Calculated results with some random noise added

formula & symmetry & system & theory & remark & result \\
\hline
monoclinic HfO2 & - & scandium at a hafnium site beside a nitrogen atom occupying an oxygen site & approximate HSE06 & - & binding energy of the -2 complex -0.15 eV \\
HfZrO4 & Pc & Al atom occupying a Hf site paired with La on the Zr site, an ordered alloy & approximate HSE06 & Al_Hf–La_Zr(0) can rearrange into a lower defect; the host may rearrange around Al_Hf–La_Zr(0); Al_Hf–La_Zr can rearrange into a lower defect & binding energy (positive if they attract) (between neutral defects) 1.41 eV \\